| Compound | Space group | System | Theory | Energy to exchange two nearby atoms [eV] |
|---|---|---|---|---|
| Hf3Ti2Ga9 | Immm | Ga and Ti on each other's sites, charge: 0 | ML-DFT (r2SCAN) | 1.8 |
| cubic InTb3P4 | P-43m | Tb–In antisite pair, charge: 0 | ML-DFT (r2SCAN) | 2.0 |